These calculated values have been blurred a little, so none is exact

With approximate HSE06, we obtain for a pair made of a F interstitial defect and Pt at a substitutional site in diamond cubic silicon (Fd-3m) a complex binding energy ((Pt<sub>Si</sub>–F<sub>i</sub>)<sup>0</sup> formed from Pt<sub>Si</sub><sup>-1</sup> + F<sub>i</sub><sup>+1</sup>, > 0 is attractive) of 1.1 eV.

With approximate HSE06, we obtain for a pair made of Si on the Hf site and Sc on the Hf site in ordered Hf<sub>0.5</sub>Zr<sub>0.5</sub>O<sub>2</sub> (Pc) (atomically ordered alloy) a (−1/0) thermodynamic transition level above the valence band edge of 1.67 eV.

Calculations on a pair made of Y on the Al site and C on the Al site in corundum (alumina) with approximate HSE06 (remark: C_Al–Y_Al(-4) has rearranged away from the named sites; the host may rearrange around C_Al–Y_Al(-4); the host may rearrange around C_Al(-3)) yield a complex binding energy ((C<sub>Al</sub>–Y<sub>Al</sub>)<sup>-4</sup> formed from C<sub>Al</sub><sup>-3</sup> + Y<sub>Al</sub><sup>0</sup> + e⁻, > 0 is attractive) of 2.55 eV.

Calculations on a pair made of a vacancy on the Ga sublattice and S on the As site in CuAu-type In<sub>0.5</sub>Ga<sub>0.5</sub>As (atomically ordered alloy) with approximate HSE06 (remark: S_As–v_Ga(0) may not be converged; v_Ga can rearrange into a lower defect) yield a complex binding energy (neutral defects, > 0 is attractive) of 1.37 eV.

With approximate HSE06, we obtain for Zn interstitial migration in bulk 2H-tungsten diselenide (q=+2) a (0 0 1) in-plane migration barrier of 0.16 eV.

Calculations on the Al–vacancy pair moving on the Ge sublattice in rutile germanium dioxide (q=-5) with approximate HSE06 (remark: The guest and the vacancy have formal charges of one sign, so they may repel, and be kept together only by the definition) yield a [1 -1 0] migration barrier of 2.43 eV.

Calculations on a pair made of Si at a substitutional site and Si at a substitutional site in C (carbon) (Fd-3m) with approximate HSE06 yield a complex binding energy ((Si<sub>C</sub>–Si<sub>C</sub>)<sup>0</sup> formed from Si<sub>C</sub><sup>0</sup> + Si<sub>C</sub><sup>0</sup>, > 0 is attractive) of -2.81 eV.

Calculations on a pair made of C on the O site and C on the O site in baddeleyite-type hafnium oxide with approximate HSE06 (remark: a level of C_O–C_O may be missing) yield a complex binding energy ((C<sub>O</sub>–C<sub>O</sub>)<sup>+2</sup> formed from C<sub>O</sub><sup>+1</sup> + C<sub>O</sub><sup>+1</sup>, > 0 is attractive) of 6.6 eV.

With approximate HSE06, we obtain for Be on Ga's site next to Fe on Ga's site in wurtzite GaN (P63mc) a complex binding energy ((Be<sub>Ga</sub>–Fe<sub>Ga</sub>)<sup>-1</sup> formed from Be<sub>Ga</sub><sup>-1</sup> + Fe<sub>Ga</sub><sup>0</sup>, > 0 is attractive) of -0.22 eV.

With approximate HSE06, we obtain for N on B's site next to O on N's site in h-BN (P63/mmc) a complex binding energy ((N<sub>B</sub>–O<sub>N</sub>)<sup>0</sup> formed from N<sub>B</sub><sup>0</sup> + O<sub>N</sub><sup>0</sup>, > 0 is attractive) of 3.86 eV.

With approximate HSE06, we obtain for a pair made of a native O interstitial and Ge on the Si site in alpha-quartz silica (P3<sub>2</sub>21) a complex binding energy ((Ge<sub>Si</sub>–O<sub>i</sub>)<sup>+1</sup> formed from Ge<sub>Si</sub><sup>0</sup> + O<sub>i</sub><sup>+1</sup>, > 0 is attractive) of 0 eV.

With approximate HSE06, we obtain for a pair made of a vacancy on the As sublattice and Si on the Ga site in zincblende gallium arsenide (remark: Si_Ga–v_As(-1) can rearrange into a lower defect; Si_Ga–v_As can rearrange into a lower defect) a (−1/0) thermodynamic transition level below the conduction band edge of 0.28 eV.

Calculations on Si on Zr's site next to Y on Zr's site in monoclinic ZrO2 (P21/c) with approximate HSE06 yield a complex binding energy ((Si<sub>Zr</sub>–Y<sub>Zr</sub>)<sup>-1</sup> formed from Si<sub>Zr</sub><sup>0</sup> + Y<sub>Zr</sub><sup>-1</sup>, > 0 is attractive) of 0.78 eV.

Calculations on a pair made of N on the O site and B on the Si site in HfSiO<sub>4</sub> (hafnium silicate) (I4<sub>1</sub>/amd) with approximate HSE06 yield a complex binding energy ((B<sub>Si</sub>–N<sub>O</sub>)<sup>-1</sup> formed from B<sub>Si</sub><sup>-1</sup> + N<sub>O</sub><sup>0</sup>, > 0 is attractive) of 0.2 eV.

Calculations on a pair made of a vacancy on the Si sublattice and Ti on the Si site in 4H-silicon carbide (P6<sub>3</sub>mc) with approximate HSE06 (remark: Ti_Si–v_Si(0) can rearrange into a lower defect; Ti_Si–v_Si(-1) can rearrange into a lower defect; Ti_Si–v_Si can rearrange into a lower defect) yield a (−1/0) thermodynamic transition level above the valence band edge of 0.97 eV.

With approximate HSE06, we obtain for a pair made of Ga on the Al site and C on the N site in wurtzite aluminum nitride (P6<sub>3</sub>mc) a (0/+1) thermodynamic transition level above the valence band edge of 0.5 eV.